Compound & Symmetry & Theory & Elastic stiffness constant C12 [GPa] \\
\hline
Sr2CaAs2 & P-3m1 & ML-r2SCAN+rVV10 & 32 \\
C4H10Cl3Sb2O2U & P-1 & ML-r2SCAN+rVV10 & 10 \\